Machine-learning estimates, not calculations

Si-I, Fe interstitial next to the Li interstitial (Fe_{i}–Li_{i}) by ML-estimated HSE06 → pairing energy ((Fe_{i}–Li_{i})• from Fe_{i}× + Li_{i}•, positive means attraction) 0.17 eV
monoclinic HfO2 [P21/c], F on O's site next to interstitial C by estimated HSE06 (remark: shallow levels aren't counted) → (1+/2+) thermodynamic transition level above the valence band edge 2.8 eV
quartz (SiO2) [P3221, no. 154], Be at the Si position next to Nb at the Si position (BeSi–NbSi) by estimated HSE06 → pairing energy (EF at the VBM, positive means attraction) 0.61 eV
4H-SiC [P63mc], Mo on C's site next to P on Si's site by surrogate HSE06 (remark: shallow levels aren't counted) → (1+/2+) thermodynamic transition level above the valence band edge 1.32 eV
orthorhombic Si2N2O, V_{N}-mediated C_{N} diffusion, doubly positive by estimated r²SCAN → migration barrier 3.82 eV
monoclinic ZrO2 [P21/c, no. 14], C at the Zr position next to S at the O position (CZr–SO) by ML-estimated HSE06 → pairing energy ((C_{Zr}–S_{O})′′ from C_{Zr}′′ + S_{O}×, positive means attraction) 1.93 eV
fluorite CaF2, B at the Ca position next to Nb at the Ca position (BCa–NbCa) by ML-predicted HSE06 (remark: shallow levels aren't counted) → (2-/1-) thermodynamic transition level below the conduction band edge 0.75 eV
wurtzite GaN [P63mc], interstitial H next to interstitial Li by ML-predicted HSE06 → pairing energy (neutral defects, positive means attraction) 1.75 eV